Machine-learning estimates, not calculations

Compound & Space group & System & Method & Remark & Result \\
\hline
4H-silicon carbide & - & P–vacancy defect pair (P_Si–V_C) & surrogate HSE06 & - & complex binding energy (P_Si⁺ + V_C⁺ ⇌ (P_Si–V_C)²⁺, energy released on pairing) 0.36 eV \\
IGZO (InGaZnO₄) & P2/m, #10 & W–Zr defect pair (W_Zn–Zr_Ga), chemically ordered alloy & ML-predicted HSE06 & shallow levels aren't counted & triple donor level (3+/2+) above Ev 2.43 eV \\